| Crystal | Space group | System | Method | Result |
|---|---|---|---|---|
| Cl2 H10 N2 P2 Pt1 | #128 | - | ML-hybrid DFT (HSE06) | estimated smallest direct band-gap energy E$_{g}$,dir 2.88 eV |
| Mn2 N8 Sr3 Zn4 | #189 | - | ML-DFT (r2SCAN) | DOS at the Fermi level 0.152 per eV per atom |
| Cd1 F6 Na1 Sc1 | #163 | - | ML-DFT (r2SCAN) | m$_{h}$* along c 8.9 m_0 |
| Ag2 Au1 Si1 Te4 | #10 | - | ML-r²SCAN+rVV10 | atomisation energy per atom 3.11 eV atom⁻¹ |
| AgMg2AlTe4 | I-42m | - | ML-r²SCAN + spin-orbit coupling | α (VB spin splitting) 0.2535 eV Å |
| Ba2 Bi1 Cu2 Ga1 S7 | #46 | at 300 kelvin | ML-DFT (r2SCAN) | heat-capacity-weighted mean anharmonic linewidth relative to frequency (%) 4.10 |
| Cu2 O4 Si1 | #13 | - | ML-DFT (r2SCAN) | B/G ratio 2.05 |
| GaPt2Zn | P4/mmm | - | ML-DFT (r2SCAN) | volume-normalised absorption cross-section of a small spherical particle in water over 400–700 nm 19.1 μm²/μm³ |